A fitted model's guesses:

Crystal, Space group, Case, Method, Remark, EA [eV]
InB2AlO6(1 0 0) surface, "C2/c, #15", from the bulk band edges, ML-r²SCAN, -, 4.0
TiPbO4(1 1 2) surface, "I4_1/a, #88", from the bulk band edges, ML-r²SCAN, -, 6.0
BeTe(10-12) surface, "P6_422, #181", from the bulk band edges, ML-r2SCAN+rVV10, -, 3.5
ZnNaPO4(0 1 0) surface, "P-1, #2", from the bulk band edges, ML-r²SCAN, -, 2.4
BaGeO3, R-3, "(01-15) surface, from the bulk band edges", ML-HSE, -, 1.9
RbGeF3(1 0 0) surface, "Pna2_1, #33", from the bulk band edges, ML-HSE, -, 0.9
Cs2SrF4, I4/mmm, "(001) surface, from the bulk band edges", ML-HSE, -, -0.4
MgF2(0 0 1) surface, "Pbcn, #60", from the bulk band edges, ML-r²SCAN, -, 1.7
Ba6HoGaB6O18(10-11) surface, "R-3, #148", from the bulk band edges, ML-HSE, 4f levels left out, 0.1
Ti3Zr2Sn5O15(1 2 1) surface, "Pmm2, #25", from the bulk band edges, ML-r²SCAN, -, 3.6
ZrHgO3(1 0 0) surface, "P2_1/c, #14", from the bulk band edges, ML-HSE, -, 3.6
MnBaAsF(1 0 0) surface, "P4/nmm, #129", from the bulk band edges, ML-HSE, -, 2.0
CeNiP2O8(0001) surface, "P-3m1, #164", from the bulk band edges, ML-HSE, -, 5.6
AuK3S2(01-12) surface, "R-3c, #167", from the bulk band edges, ML-HSE, -, 0.6
Sn2Al2Mg11SbP11(0 0 1) surface, "C2, #5", from the bulk band edges, ML-r²SCAN, -, 3.3
ZnBaAs2O5(1 3 0) surface, "Cmcm, #63", from the bulk band edges, ML-r²SCAN, -, 1.8
Mg2Sb2S7(1 0 1) surface, "Imma, #74", from the bulk band edges, ML-r²SCAN, -, 5.6
CrScO3, Ibca, "(101) surface, from the bulk band edges", ML-HSE, -, 1.7
La2WO6, P212121, "(010) surface, from the bulk band edges", ML-r2SCAN+U, -, 2.9
Cs2Mo2O7, Cc, "(010) surface, from the bulk band edges", ML-HSE, -, 2.1
Ra2Sb2O2Se3(1 0 0) surface, "C2/m, #12", from the bulk band edges, ML-r²SCAN, -, 3.3
RbBBr4(0 0 1) surface, "P2/c, #13", from the bulk band edges, ML-r2SCAN+rVV10, -, 2.1
Zn3Sb2(10-11) surface, "P-3m1, #164", from the bulk band edges, ML-HSE, -, 4.3
GeSb2S4(10-14) surface, "R-3m, #166", from the bulk band edges, ML-HSE, -, 4.0
ZnSr2BaO4(1 0 0) surface, "Cmcm, #63", from the bulk band edges, ML-HSE, -, 0.2
Ba2SrSnTe4, P2/m, "(001) surface, from the bulk band edges", ML-HSE, -, 1.8
Bi4GeS7(0001) surface, "P-3m1, #164", from the bulk band edges, ML-HSE, -, 5.2
Al5La3S12(1 1 0) surface, "Ia-3d, #230", from the bulk band edges, ML-r²SCAN, -, 4.1
CdZrInF6(0 0 1) surface, "C2/c, #15", from the bulk band edges, ML-HSE, -, 2.3
Hf3Al2H2O11, P-1, "(010) surface, from the bulk band edges", ML-r2SCAN+U+rVV10, -, 1.8
GeC(11-23) surface, "R3m, #160", from the bulk band edges, ML-r²SCAN, -, 3.7
BaSrCa2Hf4O12, P-1, "(001) surface, from the bulk band edges", ML-r²SCAN, -, 0.6